# Learned estimates of DFT results for possibly hypothetical materials (not first-principles results)

With ML-DFT (r2SCAN), we obtain for the (100) surface of CaYIn2AgF10 in P4/mmm an energy of occupied surface states above the valence band maximum of 0.20 eV. Calculations on TmSeO$_{3}$Br(101) in Pnma with ML-DFT (r2SCAN) yield an energy of occupied surface states above the valence band maximum of 0.8 eV. Calculations on WCoMg$_{2}$O$_{6}$(100) in P2$_{1}$/c with ML-r2SCAN+U yield an energy of occupied surface states above the valence band maximum of 0.17 eV. With ML-r2SCAN+rVV10, we obtain for Ge$_{2}$Te$_{3}$(01$\bar{1}$2) in R$\bar{3}$ an energy of occupied surface states above the valence band maximum of 0.14 eV.